Approximate values from a learned model for known or invented materials:

Calculations on Fd-3m Ge(110) on P-3m1 HfSe2(0001) with ML-r2SCAN+rVV10 with HSE06 band edges yield a valence band offset Ev(Ge) − Ev(HfSe2) of 0.80 eV.
With ML-r2SCAN+rVV10 with HSE06 band edges, we obtain for ScNbO4 (010) [P2/c] with a GdTaO4 (001) [P2/c] overlayer (remark: 4f levels left out) a valence band offset Ev(GdTaO4) − Ev(ScNbO4) of 0.15 eV.
With ML-r2SCAN+rVV10 with HSE06 band edges, we obtain for SrSiO3 (10-1) [C2/c] with a NaErS2 (10-14) [R-3m] overlayer (remark: 4f levels left out) a valence band offset Ev(NaErS2) − Ev(SrSiO3) of 2.57 eV.
Calculations on ZnGa2O4 (110) [Fd-3m] with a RbDyO2 (10-14) [R-3m] overlayer, lattice match 2 with ML-r2SCAN+rVV10 with HSE06 band edges (remark: 4f levels left out) yield a valence band offset Ev(RbDyO2) − Ev(ZnGa2O4) of 1.48 eV.
Calculations on Sr3GeO (010) [Pnma] with a MgTe (10-10) [P6_3mc] overlayer, lattice match 3 with ML-r2SCAN+rVV10 with HSE06 band edges yield a valence band offset Ev(MgTe) − Ev(Sr3GeO) of -2.36 eV.
With ML-r2SCAN+rVV10 with HSE06 band edges, we obtain for LaOS (201) [Cmce] with a PbF2 (110) [Fm-3m] overlayer a valence band offset Ev(PbF2) − Ev(LaOS) of -3.03 eV.
Calculations on CaMg2As2 (0001) [P-3m1] with a CaO (100) [Fm-3m] overlayer, lattice match 2 with ML-r2SCAN+rVV10 with HSE06 band edges yield a valence band offset Ev(CaO) − Ev(CaMg2As2) of -2.77 eV.
Calculations on CuGaSe2 (101) [I-42d] with a CdTe (0001)A [P6_3mc] overlayer with ML-r2SCAN+rVV10 with HSE06 band edges yield a valence band offset Ev(CdTe) − Ev(CuGaSe2) of 0.00 eV.
Calculations on RbTmS2 (0001) [R-3m] with a CdGeAs2 (110) [I-42d] overlayer with ML-r2SCAN+rVV10 with HSE06 band edges (remark: 4f levels left out) yield a valence band offset Ev(CdGeAs2) − Ev(RbTmS2) of -0.35 eV.
Calculations on LaAlO3 (110) [Pm-3m] with a CaCN2 (01-12) [R-3m] overlayer with ML-r2SCAN+rVV10 with HSE06 band edges yield a valence band offset Ev(CaCN2) − Ev(LaAlO3) of 0.94 eV.
Calculations on Al2O3 (0001) [R-3c] with a NiF2 (101) [P4_2/mnm] overlayer with ML-r2SCAN+rVV10 with HSE06 band edges yield a valence band offset Ev(NiF2) − Ev(Al2O3) of -0.69 eV.
With ML-r2SCAN+rVV10 with HSE06 band edges, we obtain for I-42d SiO2(110) on R-3 ZnGeO3(0001) a valence band offset Ev(SiO2) − Ev(ZnGeO3) of -0.74 eV.